A fitted model's guesses for known or invented materials (not calculations).

With ML-r2SCAN, we obtain for ScPd6Au5 (Immm) a predicted band gap of 0.0 eV.
Calculations on K2Si3Ge3AsP3 (Fdd2) with ML-r2SCAN+rVV10 yield a predicted band gap of 1.4 eV.